Estimates for ideal, clean interfaces

ML-estimated r²SCAN+rVV10 run on orthorhombic Ba₂ZnAs₂(010)/monoclinic NdPO₄(001) finished: W_sep = 0.9 J m⁻²
ML-estimated r²SCAN+rVV10 run on cubic Ag(100)/cubic Cs₂PtCl₆(100) (remark: this method failed a lab check: work of separation) finished: W_sep = 0.3 J m⁻²
ML-estimated r²SCAN+rVV10 run on trigonal ZrS₂(0001)/hexagonal BaAgSb(0001) finished: W_sep = 0.7 J m⁻²
ML-estimated r²SCAN+rVV10 run on Sr(001) on TiO2-terminated cubic perovskite-type BaTiO₃(001) (remark: this method failed a lab check: a work of adhesion's change between two substrates) finished: W_sep = 2.2 J m⁻²